Approximate values from a learned model for materials that may not exist.

Task: estimate the ML-r2SCAN+rVV10 result for C<sub>14</sub>H<sub>8</sub>ClCrHgNO<sub>3</sub> (P2<sub>1</sub>).
Answer: hole mass 16.9 m_e

Q: What does ML-r²SCAN give for Cs8Cu4Pb3F30 (C2)?
A: The hole mass is 21.8 m_e.

Q: What does ML-r²SCAN give for SrB<sub>2</sub>MoPb<sub>3</sub>O<sub>10</sub> (I4<sub>1</sub>/amd)?
A: The hole mass is 2.16 m_e.

Q: What does ML-r²SCAN give for FrRbCN2 (R3)?
A: The hole mass is 3.9 m_e.

Q: What does ML-HSE06 with spin-orbit coupling where it matters, averaged at 300 K, over all directions give for Ta<sub>2</sub>Nb<sub>10</sub>Te<sub>20</sub>P<sub>3</sub>S<sub>30</sub> (Cc)?
A: The mean hole mass in HSE06 is 3.8 mₑ.

Task: estimate the ML-r²SCAN result for Tb<sub>3</sub>O<sub>4</sub>F (C2/m).
Answer: hole mass 2.69 m_e

Task: estimate the ML-r²SCAN result for K3Na2SmP2O9 (C2221).
Answer: hole mass 9.7 m_e

Q: What does ML-r2SCAN+rVV10, averaged at 300 K give for Ca<sub>2</sub>Mg<sub>9</sub>HO<sub>11</sub>F (P4/nmm)?
A: The mean hole mass is 2.32 mₑ.

Q: What does ML-r2SCAN+rVV10 give for C12H10Cl3NO3S (P21/m)?
A: The hole mass is 8.2 m_e.

Task: estimate the ML-r2SCAN+U result for CaZnMn2O6 (P-1).
Answer: hole mass 4.6 m_e

Task: estimate the ML-r2SCAN+rVV10 result for C<sub>10</sub>H<sub>8</sub>Cl<sub>2</sub>N<sub>2</sub>Zn (C2/c).
Answer: hole mass 5.4 m_e

Task: estimate the ML-r²SCAN result for BaY2(Te3O8)(TeO3)2 (C2/c).
Answer: hole mass 3.4 m_e

Q: What does ML-r²SCAN give for NaK<sub>2</sub>Mg<sub>3</sub>H<sub>9</sub> (Cc)?
A: The hole mass is 1.66 m_e.

Q: What does ML-r²SCAN give for Ho<sub>2</sub>TiS<sub>5</sub> (Pnma)?
A: The hole mass is 0.69 m_e.

Q: What does ML-r2SCAN+rVV10 give for RbAs<sub>2</sub> (C2/m)?
A: The hole mass is 0.71 m_e.

Task: estimate the ML-r2SCAN+rVV10 result for Nd3NaSnSe7 (P63).
Answer: hole mass 1.05 m_e